A fitted model's guesses (not simulated directly)

Task: estimate the ML-r²SCAN+rVV10 result for Sr4TeP5 [C2221].
Answer: c-axis electron effective mass 0.7 mₑ

Task: estimate the ML-r2SCAN result for Ce3Ag9Ga2 [Amm2].
Answer: ε2 at 1.5 eV excluding the intraband (Drude) term 24